Neural-network predictions (not first-principles results):

ML-r2SCAN shifted to the HSE06 gap run on LiB(SeO4)2 in P21/c finished: refractive index at 589 nm = 1.69